{"formula": "Hf1 In1 Pd1 Sc1", "sg": "P4mm, no. 99", "xc": "ML-r²SCAN", "ρλ product along the best axis [×10⁻¹⁶ Ω m²]": 12.4}
{"formula": "Cu1 Mg1 O8 Se2", "sg": "P21/c, no. 14", "xc": "ML-r²SCAN", "gap to the next-higher conduction band in the same spin channel [eV]": 1.23}
{"formula": "Bi1 S3 Y1", "sg": "R3m, no. 160", "case": "at T = 300 K", "xc": "ML-r2SCAN+rVV10", "median phonon group velocity (heat-carrying modes) [km/s]": 1.94}
{"formula": "As4 Ca2 Fe1 Mn1 Rh1 Ta1", "sg": "R3, no. 146", "xc": "ML-r²SCAN", "interband imaginary permittivity ε″ at 3 eV": 11.8}